Estimates for ideal, clean interfaces

estimated r2SCAN+rVV10 gives hexagonal SrPd5(0001) on top of cubic ZrO2(111) (remark: this method failed a lab check: work of separation) a work of separation of 1.29 J/m².

estimated r2SCAN+rVV10 predicts that orthorhombic CuSe2(010) on top of t-HfO2(100) (remark: this method failed a lab check: work of separation) has a work of separation of 0.7 J/m².

estimated r2SCAN+rVV10 predicts that TiSi2(010) [Cmcm] on top of orthorhombic RuAs2(001) (remark: this method failed a lab check: work of separation) has a work of separation of 3.01 J/m².

estimated r2SCAN+rVV10 predicts that tetragonal MnIr(110) on top of hexagonal MoTe2(0001) (remark: this method failed a lab check: work of separation) has a work of separation of 1.3 J/m².

estimated r2SCAN+rVV10 predicts that orthorhombic Nb5B6(010) on top of tetragonal ZrAl3(101) has a work of separation of 4.17 J/m².

estimated r2SCAN+rVV10 gives tetragonal PrSF(001) on top of cubic Na2Se(110) a work of separation of 0.5 J/m².

estimated r2SCAN+rVV10 predicts that orthorhombic Ca2Si(001) on top of orthorhombic MoO3(100) has a work of separation of 2.37 J/m².

estimated r2SCAN+rVV10 gives Fm-3m SrS(100) on Pnma TlF3(010) a work of separation of 1.14 J/m².

estimated r2SCAN+rVV10 gives Pm-3m LuMg(111) on Im-3m W(111) a work of separation of 3.85 J/m².

estimated r2SCAN+rVV10 predicts that cubic ZrMo2(111) on top of cubic YB12(111) has a work of separation of 7.62 J/m².

estimated r2SCAN+rVV10 gives monoclinic ZrSe3(001) on top of β-Li3Sb(110) a work of separation of 0.64 J/m².

estimated r2SCAN+rVV10 predicts that Fm-3m KF(100) on I4/mmm Sr2ZnN2(001) has a work of separation of 0.96 J/m².

estimated r2SCAN+rVV10 gives cubic FeNi3(111) on top of cubic BaF2(110) (remark: this method failed a lab check: work of separation) a work of separation of 0.6 J/m².

estimated r2SCAN+rVV10 gives rutile-type RuO2(101) on top of rhombohedral NdAlO3(10-11) (remark: this method failed a lab check: work of separation) a work of separation of 1.39 J/m².

estimated r2SCAN+rVV10 gives trigonal ZrTe2(0001) on top of cubic Si(111) (remark: this method failed a lab check: work of separation) a work of separation of 1.2 J/m².

estimated r2SCAN+rVV10 predicts that orthorhombic Nb3B4(001) on top of hexagonal AlN(11-20) (remark: this method failed a lab check: work of separation) has a work of separation of 2.55 J/m².

estimated r2SCAN+rVV10 gives R-3m KLaTe2(0001) on P2/c InTaO4(010) a work of separation of 0.28 J/m².

estimated r2SCAN+rVV10 predicts that tetragonal BaTe3(100) on top of tetragonal Ca4As2O(101) has a work of separation of 1.06 J/m².

estimated r2SCAN+rVV10 predicts that orthorhombic V2B3(010) on top of rhombohedral Bi2Te2Se(0001) (remark: this method failed a lab check: work of separation) has a work of separation of 1.83 J/m².

estimated r2SCAN+rVV10 predicts that Ti(0001) on TiO2-ended SrTiO3(001) (cubic perovskite structure) (remark: this method failed a lab check: a work of adhesion's change between two substrates) has a work of separation of 3.26 J/m².

estimated r2SCAN+rVV10 gives Fm-3m Co2FeAl(100) on R-3m NaRhO2(10-14) (remark: this method failed a lab check: work of separation) a work of separation of 2.4 J/m².

estimated r2SCAN+rVV10 gives cubic ScPt(110) on top of hexagonal BeO(11-20) (remark: this method failed a lab check: work of separation) a work of separation of 0.78 J/m².

estimated r2SCAN+rVV10 predicts that hexagonal Ru7B3(10-10) on top of monoclinic ScNbO4(010) (remark: this method failed a lab check: work of separation) has a work of separation of 1.33 J/m².

estimated r2SCAN+rVV10 predicts that W(110) on top of InTaO4(−111) (remark: this method failed a lab check: a work of adhesion's change between two substrates) has a work of separation of 2.08 J/m².